Crystal  Method  Remark  low-frequency dielectric constant
amorphous Mo59P35Bi6 oxide  ML-DFT-r2SCAN  a learned potential made the glass  10.7
PCaAlOxNy glass (P:Ca:Al = 60:25:15, O:N = 60:40)  ML-DFT-r2SCAN  a learned potential made the glass  8.5
In0.51Zn0.25Sn0.24O1.5 glass  ML-DFT-r2SCAN  a learned potential made the glass  15.5
GaScOxNy glass (Ga:Sc = 89:11, O:N = 88:12)  ML-DFT-r2SCAN  a learned potential made the glass  12.5
Ta0.5Ge0.39S0.11 glass  ML-DFT-r2SCAN  a learned potential made the glass  19.0
amorphous Ge4Se96  ML-DFT-r2SCAN  a learned potential made the glass  8.0
Si–C–N–H glass (63 at.% Si, 18 at.% C, 14 at.% N and 5 at.% H, mass density 2.279 g cm⁻³)  ML-DFT-r2SCAN  a learned potential made the glass  13.7
Ge0.14Sb0.12Te0.44Se0.3 glass  ML-DFT-r2SCAN  a learned potential made the glass  22.4
Al0.77Si0.21Nb0.02O1.625 glass  ML-DFT-r2SCAN  a learned potential made the glass  7.7
P0.48Te0.45W0.07O2.31 glass  ML-DFT-r2SCAN  a learned potential made the glass  14.8
amorphous Al36Zr32La23Sc9 oxide  ML-DFT-r2SCAN  a learned potential made the glass  18.5
Hf0.46Si0.36La0.1Ta0.08O1.99 glass  ML-DFT-r2SCAN  a learned potential made the glass  12.4
Hf0.63Al0.31Sn0.06O1.845 glass  ML-DFT-r2SCAN  a learned potential made the glass  15.8
Ge0.43Sb0.36Se0.18S0.03 glass  ML-DFT-r2SCAN  a learned potential made the glass  30.2
Ga0.22Zr0.12As0.24Se0.42 glass  ML-DFT-r2SCAN  a learned potential made the glass  15.4
Al0.6Hf0.21Ga0.19O1.605 glass  ML-DFT-r2SCAN  a learned potential made the glass  11.2
W0.75P0.11Nb0.09Al0.05O2.825 glass  ML-DFT-r2SCAN  a learned potential made the glass  10.2
amorphous Ti76La24 oxide  ML-DFT-r2SCAN  a learned potential made the glass  29.2
Sn0.29Ge0.3Se0.41 glass  ML-DFT-r2SCAN  a learned potential made the glass  31.0
Zr0.05Te0.32Se0.63 glass  ML-DFT-r2SCAN  a learned potential made the glass  19.4
HfSrOxNy glass (Hf:Sr = 73:27, O:N = 73:27)  ML-DFT-r2SCAN  a learned potential made the glass  18.3
Ge0.07Te0.93 glass  ML-DFT-r2SCAN  a learned potential made the glass  36.7
In0.23Te0.23Se0.54 glass  ML-DFT-r2SCAN  a learned potential made the glass  23.2
Hf0.54N0.07H0.39 glass (mass density 2.156 g cm⁻³)  ML-DFT-r2SCAN  a learned potential made the glass  16.2
Al0.76Ti0.12Mg0.12O1.5 glass  ML-DFT-r2SCAN  a learned potential made the glass  10.2
Ta0.39Ti0.37Ge0.15Si0.09O2.195 glass  ML-DFT-r2SCAN  a learned potential made the glass  16.4
W0.47Sc0.33La0.2O2.205 glass  ML-DFT-r2SCAN  a learned potential made the glass  15.4
Ge0.64Ga0.36O1.82 glass  ML-DFT-r2SCAN  a learned potential made the glass  8.0
In0.48Zn0.39Mg0.13O1.24 glass  ML-DFT-r2SCAN  a learned potential made the glass  14.1
amorphous Hf52Cr48 oxynitride with 24% N  ML-DFT-r2SCAN  a learned potential made the glass  19.5
amorphous N62La30Mg8 oxide  ML-DFT-r2SCAN  a learned potential made the glass  12.0
Ta0.75Al0.14Ti0.11O2.305 glass  ML-DFT-r2SCAN  a learned potential made the glass  17.1